Surrogate-model predictions for materials that may not exist (not simulated directly)

Calculations on hexagonal calcium aluminum tin germanide Ca2Al2Sn2Ge3 [P-6m2] with ML-r2SCAN meta-GGA yield an average linear thermal expansivity at T = 300 K of 14.3 10⁻⁶/K.

With ML-r2SCAN meta-GGA, we obtain for tetragonal barium strontium fluoride Ba4SrF10 [I4/m] an electron band mass of 0.55 m_0.

Calculations on the (20-1) surface of Cr2TiS4 [C2/m] with ML-r2SCAN meta-GGA yield a vacuum work function of 4.71 eV.

With ML-r2SCAN meta-GGA, we obtain for MnMg2ZrO6 [R3] a hole eff. mass of 5.1 m_0.

Calculations on LiMgAuGa [F-43m] with ML-r2SCAN meta-GGA yield an electron-phonon resistivity at 300 K of 7.7 μΩ-cm.

Calculations on the (21-30) surface of CsY(SeO4)2 [P-3m1] with ML-r²SCAN+rVV10 yield an IP of 7.40 eV.

With ML-r²SCAN+rVV10, we obtain for amorphous Hf86Ti10La4 oxynitride with 50% N (remark: a learned potential made the glass) an elastic modulus (E) of 160 GPa.

Calculations on tetragonal LiPd2Ga intermetallic [I4/mmm] with ML-r2SCAN meta-GGA yield an electron-phonon resistivity at 300 K of 5.0 μΩ-cm.